tetragonal Na₂SeSO₃ in P4₁22, no. 91 by ML-r2SCAN+U => mean electron effective mass 1.33 electron masses
RbZnSi3 in Cmcm by ML-DFT (r2SCAN) => resistivity at 300 K 20.9 μΩ cm
amorphous Ta75Zn13Ir12 oxynitride with 10% N by ML-r2SCAN+rVV10 (remark: a learned potential made the glass) => Young's modulus 104 GPa
hexagonal SrCr₉Si₂PtW₄ in P6̄m2, no. 187 by ML-DFT (r2SCAN) => plasma frequency 2.22 eV